Learned estimates of DFT results for real and hypothetical materials (not calculations).

formula, space group, theory, minimum plasma frequency [eV]
Al3AuRhNiZr3, P-6, ML-r2SCAN meta-GGA, 0.84